At the ML-r2SCAN meta-GGA level, Y3MoO6 [P-1] shows a magnetization of 0.003 T. At the ML-r²SCAN+U level, zinc nickel ruthenium oxide (Zn3NiRu4O12) [P21] shows a FM stabilisation energy against the most favourable competing order of -46 meV per magnetic atom. According to ML-DFT (PBEsol), Zn8Ge3In3 [P4/mmm] has a net spin moment of 0.000 μB per atom. According to ML-r2SCAN meta-GGA, intermetallic Sc2Pd3Ga [P-3m1] has an imaginary part of the interband dielectric function at 3 eV of 7.58. According to ML-r²SCAN+U, a (111)-oriented surface of potassium manganese fluoride (KMnF3) [Pm-3m] has an occupied surface-state energy relative to the VBM of 0.249 eV. According to ML-DD-r²SCANH with spin-orbit coupling, calcium magnesium oxide (CaMg4O5) [P3m1] has a smallest vertical gap relative to the band gap Eg, both from DD-r2SCANH of 0.008 eV. At the ML-r²SCAN+U level, MgTiO3 [P-1] shows a vibrational contribution to the free energy at 1000 K of -177 meV/atom. According to ML-r2SCAN meta-GGA, NbCrSi [P-62m] has a reflectance at the dip of 50.2 %.